Machine-learning estimates, not calculations

When the S-on-O substitution paired with one Cu atom in an interstitial position at nearest-neighbour distance in rutile SnO2 is calculated with ML-estimated HSE06, the binding energy (positive if they attract) (Fermi level at the valence band's top) is -3.08 eV.

When the nearest-neighbour pair of one Te atom in place of a host O atom and an interstitial C atom in rutile TiO2 (space group P42/mnm) is calculated with ML-estimated HSE06, the complex binding energy with E_F at the host's own trapped hole's level is -2.03 eV.